Estimated by a model fitted to DFT

crystal & theory & remark & work of separation [J/m²] \\
\hline
Fm-3m VH2(111) on P4/mbm Hf3Si2(111) & surrogate r2SCAN+rVV10 & - & 2.89 \\
P4/nmm LaSF(001) on I-42m Cu2CdGeSe4(001) & surrogate r2SCAN+rVV10 & - & 0.8 \\
P63/mmc WS2(0001) on P3221 CaIr2P2(0001) & surrogate r2SCAN+rVV10 & - & 0.64 \\
Co2MnSi(111)/Hf2Si(001) interface & surrogate r2SCAN+rVV10 & - & 4.59 \\
Ru2Si(010)/ZnPtF6(01-12) interface & surrogate r2SCAN+rVV10 & this method failed a lab check: work of separation & 1.22 \\
P4/nmm InBi(001) on Pm-3m MgPd(100) & surrogate r2SCAN+rVV10 & - & 2 \\
Co2MnSi(110)/YSe(100) interface & surrogate r2SCAN+rVV10 & - & 1.96 \\
R-3 ZnTiO3(0001) on R-3c Ga2O3(0001) & surrogate r2SCAN+rVV10 & - & 2.58 \\
SrMg2Bi2(0001)/rhombohedral MoS2(0001) interface & surrogate r2SCAN+rVV10 & - & 0.38 \\
Ta2B(001)/SrHCl(001) interface & surrogate r2SCAN+rVV10 & this method failed a lab check: work of separation & 0.6 \\
ScF3(110)/tetragonal BaTiO3(110) interface & surrogate r2SCAN+rVV10 & - & 2.33 \\
Pt6Si5(001)/ZrH2(101) interface & surrogate r2SCAN+rVV10 & - & 2.59 \\